Estimates, from a fitted model

# ML-estimated direct band-gap energy [electron volts]; ML-estimated band-gap energy [eV]
Ag$_{0.96}$Zr$_{0.04}$Cl is 4.34, 3.10
O2H5P3N4SCl4 is 5.58, 4.99
RuS$_{1.8124}$Se$_{0.1576}$ is 1.71, 1.31
K2V2PH7C2O13 is 3.30, 2.92
SrLi6ErAgSe6 is 3.04, 2.69
BeEuCaAs$_2$ is 1.36, 0.88
CaRuCuS$_4$ is 0.92, 0.69
Be$_2$Cs$_3$H$_3$S$_5$ is 4.75, 4.44
BiTe$_{0.6}$O$_{0.4}$Br is 1.30, 0.88
C$_3$H$_{18}$N$_3$Bi$_2$I$_{7.92}$Br$_{1.08}$ is 2.41, 1.47
AgGaZn$_2$Te$_4$ is 1.54, 1.46
orthorhombic K$_2$HgSiS$_4$ (Pmn2$_1$, no. 31) is 3.39, 2.97
Sn$_{0.8}$In$_{0.2}$S is 1.46, 1.25
Be$_3$SbN is 1.74, 0.88
AgDyTe$_2$ is 1.29, 1.17
Ca0.5Ba1.5BiTaO6 is 3.54, 3.03
Cd$_3$Cl$_2$O$_2$ is 3.58, 3.27
Ce$_{0.95}$Zr$_{0.05}$O$_2$ is 3.34, 3.23
monoclinic Ru$_2$TiS$_6$ (P2$_1$/c, no. 14) is 0.84, 0.63
Cd$_3$Te$_2$Br$_2$ is 2.66, 2.40
SrNd3CN5 is 2.33, 2.29
Zn$_6$AlSe$_{10}$ is 2.20, 2.25
GaP$_4$Se$_8$ is 2.03, 1.93
FeP4Sn4 is 0.62, 0.52
Eu2Si3Mo2O13 is 2.05, 2.08
Sn$_2$NaN$_3$ is 2.53, 1.82
Ca0.38Pb0.62TiO3 is 3.57, 3.49
Fm-3m Cs2AgBiBr1.49I4.51 is 2.06, 1.96
Al$_{0.0064}$Cu$_{0.0016}$Si$_{0.026}$Ge$_{0.966}$ is 0.90, 0.75
WO$_{1.8}$Te$_{0.2}$ is 1.17, 0.94
VNO is 1.92, 1.30
Ba$_{0.45}$Sr$_{0.55}$TiO$_3$ is 3.74, 3.37